Learned estimates of DFT results for known or invented materials (not first-principles results):

Sr$_{2}$BiMoO$_{6}$ (P2$_{1}$/c, monoclinic) / ML-r2SCAN+U and HSE06 / optical dielectric constant: 5.57
RuSbBr (P2$_{1}$/c, monoclinic) / ML-HSE06 / optical dielectric constant: 12.6
BaHgO$_{2}$ (R$\bar{3}$m, rhombohedral) / ML-r2SCAN / r2SCAN high-frequency relative permittivity: 3.46
Sr$_{3}$Ge$_{4}$P$_{6}$ (C2/c, monoclinic) / ML-r2SCAN / r2SCAN high-frequency relative permittivity: 9.4
AlTiNbO6 (Pc) / ML-HSE06, on the structure from r2SCAN+U / ion-clamped dielectric constant from the HSE06 hybrid functional: 4.96
InFe2Si9Mo3O31 (P-4m2) / ML-HSE06 / optical dielectric constant: 2.94
NaDySe$_{4}$ (P4/nbm, tetragonal) / ML-r2SCAN / r2SCAN high-frequency relative permittivity: 7.54
RaBaSrPbTe$_{4}$ (Fdd2, orthorhombic) / ML-r2SCAN / r2SCAN high-frequency relative permittivity: 7.08